Calculated results with some random noise added

formula, symmetry, system, theory, remark, result
HfO2, Pca21, C on O's site next to Y on Hf's site, approximate HSE06 hybrid DFT, -, binding energy (positive if they attract) (C_O(-1) + Y_Hf(-1) → C_O–Y_Hf(-2)) -0.03 eV
4H-CSi, -, pair made of B at the C position and Be at the Si position, approximate HSE06 hybrid DFT, B_C–Be_Si can rearrange into a lower defect, binding energy (positive if they attract) (Fermi level at the conduction band's bottom) -1.59 eV